Values estimated by a neural network (not calculations).

Formula, Theory, Remark, Work per unit area to separate the interface into two free surfaces [J/m2]
R-3m Sr3V2O8(0001) on F-43m InAs(100), ML-r2SCAN+rVV10, this method failed a lab check, 0.66